1. ZnCa2Cl3O3 (001) surface [Cm, #8]: ML-r²SCAN estimated band gap at the surface 2.32 eV